formula & symmetry & system & method & remark & (+1/0) defect level above the top of the valence band [eV] \\
\hline
ZnBeSeTe & R3m & In on Zn's site & ML-HSE06 & further charges may be stable & 2.00 \\
AgCd$_2$InSe$_4$ & No. 121 & Y dopant on a Cd site ($\mathrm{Y_{Cd}}$) & ML-r²SCAN+rVV10 with HSE06 band edges & further charges may be stable & 1.19 \\
KNaTe & Pnma & Tm-for-K substitution & ML-r²SCAN+rVV10 with HSE06 band edges & further charges may be stable; 4f levels left out & 2.79 \\
ordered AlAs$_{0.5}$P$_{0.5}$ & No. 185 & Se dopant on a P site ($\mathrm{Se_{P}}$) & ML-DD-RSH-CAM & further charges may be stable & 2.33 \\
In$_2$MgS$_4$ & No. 227 & S on the Mg site ($\mathrm{S_{Mg}}$) & ML-HSE06 & further charges may be stable & 1.00 \\
CdSe & No. 154 & Br dopant on a Se site ($\mathrm{Br_{Se}}$) & ML-HSE06 & further charges may be stable & 1.30 \\
GaScN2 & Pmc21 & interstitial N & ML-r²SCAN with HSE06 band edges & further charges may be stable & 1.16 \\
MgMoTeO6 & P21212 & interstitial O & ML-HSE06 & further charges may be stable & 1.07 \\
ordered Mg$_{0.5}$Zn$_{0.5}$O & No. 123 & Al dopant on a Zn site ($\mathrm{Al_{Zn}}$) & ML-HSE06 & further charges may be stable & 3.51 \\
ordered W$_{0.875}$Mo$_{0.125}$Se$_2$ & No. 187 & interstitial H atom ($\mathrm{H_{i}}$) & ML-DD-RSH-CAM & further charges may be stable & 1.14 \\
HfRb$_{12}$S$_6$Te$_3$ & No. 2 & N dopant on a S site ($\mathrm{N_{S}}$) & ML-DD-RSH-CAM & further charges may be stable & 1.32 \\
InGaP2 & R3m & Si on Ga's site & ML-r²SCAN with HSE06 band edges & further charges may be stable & 1.49 \\